compound, space group, functional, shear modulus [GPa]
Yb2CoGe2, C2/m, ML-r²SCAN, 47